Q: What does ML-r²SCAN give for amorphous YAl (atomic ratio Y:Al = 72:28) (remark: a learned potential made the glass)?
A: The energy of formation ΔEf is -0.13 eV atom⁻¹.